Estimated by a model fitted to DFT

formula & space group & system & functional & remark & result \\
\hline
monoclinic HfO2 & P21/c & nearest-neighbor pair of tungsten replacing a hafnium atom and a Nb_Hf substitution & surrogate HSE06 & shallow levels aren't counted & transition level above valence band (+1/0) 3.75 eV \\
monoclinic ZrO2 & P21/c & Ga_O-Li_Zr complex & estimated HSE06 & shallow levels aren't counted & energy of the +4/+2 transition above the valence band top 1.4 eV \\